Estimates for ideal, clean interfaces

## Li(110) on ZrO2(210) (polar orthorhombic hafnia structure)
ML-estimated r²SCAN+rVV10 results
remark: this method failed a lab check: a work of adhesion's change between two substrates
work of separation (WoS): 1.5 J m⁻²

## Nb (111) with a Fe3C (110) overlayer
ML-estimated r²SCAN+rVV10 results
work of interfacial separation: 4.59 J m⁻²

## AgMg(110) on MgGa2O4(001) (spinel structure)
ML-estimated r²SCAN+rVV10 results
remark: this method failed a lab check: a work of adhesion's change between two substrates
work of separation (WoS): 0.8 J m⁻²

## P63/mmc Ti3Al(20-21) on P63/mmc MnSb(10-10)
ML-estimated r²SCAN+rVV10 results
work of interfacial separation: 2.66 J m⁻²

## Ca (001) deposited on Ti-ended TiB2 (0001)
ML-estimated r²SCAN+rVV10 results
remark: this method has passed no lab check, and failed one on pairs that react
work of separation (WoS): 2.05 J m⁻²

## TiSe2 (0001) with a Pt (111) overlayer
ML-estimated r²SCAN+rVV10 results
work of interfacial separation: 1.15 J m⁻²

## Ba2ZnBi2 (011) with a Zr2Se (100) overlayer
ML-estimated r²SCAN+rVV10 results
remark: this method failed a lab check: work of separation
work of interfacial separation: 1.08 J m⁻²

## Pm-3m Mg3NF3(100) on Pnnm OsP2(101)
ML-estimated r²SCAN+rVV10 results
work of interfacial separation: 1.32 J m⁻²